Surrogate-model predictions

## body-centered cubic Na (110) on a rhombohedral TlBiTe$_2$ (10-14) substrate
ML-predicted r²SCAN+rVV10 results
remark: this method failed a lab check: work of separation
work of separation (WoS): 0.91 J m-2